Machine-learning estimates, not calculations

| Compound | Theory | Remark | Work of separation [J/m²] |
|---|---|---|---|
| P4/mmm MnPd(001) on Pm-3m LaSn3(110) | ML-r2SCAN+rVV10 | - | 2.49 |
| P6_3/mmc Zr3Al3C5(0001) covered by Pm-3m YPt3(110) | ML-r2SCAN+rVV10 | - | 4.14 |
| P4/mmm NbRu(111) covered by I4/mmm TiGa3(112) | ML-r2SCAN+rVV10 | - | 3.9 |
| Ir(001) on MoB2(10−14) (rhombohedral MoB2 structure) | ML-r2SCAN+rVV10 | this method has passed no lab check, and failed one on pairs that react | 4.92 |
| C2/c Cu6Sn5(001) on Pmmn Cu3Sn(100) | ML-r2SCAN+rVV10 | - | 1.89 |
| Fm-3m KH(100) covered by P4/mmm MnPt(101) | ML-r2SCAN+rVV10 | this method failed a lab check: work of separation | 0.87 |
| P6/mmm YbSi2(10-11) covered by P6_3/mmc Ta3AlC2(0001) | ML-r2SCAN+rVV10 | - | 3.62 |
| I41/amd Sn(110) on Im-3m Na(100) | ML-r2SCAN+rVV10 | - | 1.13 |
| Ru(0001)/Mo-ended A15-type Mo3Si(001) stack | ML-r2SCAN+rVV10 | this method has passed no lab check, and failed one on pairs that react | 4.43 |
| P63/mmc Re(0001) on Pn-3m Ag2O(110) | ML-r2SCAN+rVV10 | this method failed a lab check: work of separation | 3.38 |
| I-42d ZnSnSb2(100) covered by P-6m2 WN(10-10) | ML-r2SCAN+rVV10 | this method failed a lab check: work of separation | 0.44 |
| F-43m ZnTe(110) covered by I-42m Cu2ZnSiTe4(110) | ML-r2SCAN+rVV10 | - | 0.56 |
| Cmcm HfSi2(010) covered by Fm-3m Pt(111) | ML-r2SCAN+rVV10 | - | 4.93 |
| P6/mmm ScB2(10-11) on Fd-3m C(110) | ML-r2SCAN+rVV10 | this method failed a lab check: work of separation | 3.94 |
| Fm-3m LaS(100) covered by Fm-3m Cu(111) | ML-r2SCAN+rVV10 | - | 1.72 |
| R-3 CaSnO3(10-14) covered by P-6m2 LiPd(10-10) | ML-r2SCAN+rVV10 | this method failed a lab check: work of separation | 1.64 |